Estimates for ideal, clean interfaces

At the surrogate r2SCAN+rVV10 level, Ag(110) covered by CrB(021) shows an ideal work of separation of 2.4 J/m².
At the surrogate r2SCAN+rVV10 level, Pd$_{2}$Si(0001) covered by IrGe$_{4}$(0001) shows an ideal work of separation of 3 J/m².
According to surrogate r2SCAN+rVV10, R3m NiS(02-21) on P63/mmc Mg(0001) has an ideal work of separation of 1.8 J/m².
According to surrogate r2SCAN+rVV10, CaZrO$_{3}$(010) covered by InGaN$_{2}$(100) [wurtzite (11-20)] has an ideal work of separation of 2.5 J/m².
At the surrogate r2SCAN+rVV10 level, SrMg$_{2}$As$_{2}$(0001) covered by MoP(0001) (remark: this method failed a lab check: work of separation) shows an ideal work of separation of 2.1 J/m².
At the surrogate r2SCAN+rVV10 level, I4/mcm CuAl2(101) on Pm-3m Ca3BiN(100) (remark: this method failed a lab check: work of separation) shows an ideal work of separation of 1.7 J/m².
At the surrogate r2SCAN+rVV10 level, GeSe(100) covered by Nd$_{2}$O$_{3}$(01$\bar{1}$1) shows an ideal work of separation of 0.6 J/m².
At the surrogate r2SCAN+rVV10 level, BaSiO$_{3}$(001) covered by NbB$_{2}$(10$\bar{1}$1) (remark: this method failed a lab check: work of separation) shows an ideal work of separation of 0.9 J/m².
According to surrogate r2SCAN+rVV10, MnPt(110) covered by Mo$_{2}$C(101) has an ideal work of separation of 3.7 J/m².
According to surrogate r2SCAN+rVV10, Sr$_{3}$Sn$_{2}$O$_{7}$(100) covered by Fe(100) (remark: this method failed a lab check: work of separation) has an ideal work of separation of 0.5 J/m².
According to surrogate r2SCAN+rVV10, YB$_{2}$(11$\bar{2}$0) covered by hexagonal La(0001) has an ideal work of separation of 2.5 J/m².
At the surrogate r2SCAN+rVV10 level, CuScO$_{2}$(10$\bar{1}$0) covered by CaF$_{2}$(111) shows an ideal work of separation of 1 J/m².
According to surrogate r2SCAN+rVV10, Ag(111) covered by TbZn(110) has an ideal work of separation of 2.2 J/m².
According to surrogate r2SCAN+rVV10, HfSiO$_{4}$(100) covered by NiTe$_{2}$(0001) (remark: this method failed a lab check: work of separation) has an ideal work of separation of 0.4 J/m².
At the surrogate r2SCAN+rVV10 level, Li(110) on IrO2(110) (rutile structure) (remark: this method has passed no lab check, and failed one on pairs that react) shows an ideal work of separation of 3.5 J/m².
According to surrogate r2SCAN+rVV10, I4/mmm La2O2Te(103) on Cmcm BaCu4S3(011) has an ideal work of separation of 1.1 J/m².